Ba₃Au₂Sn₃ (space group Cmm2) by ML-r²SCAN -> Drude plasma frequency 2.26 eV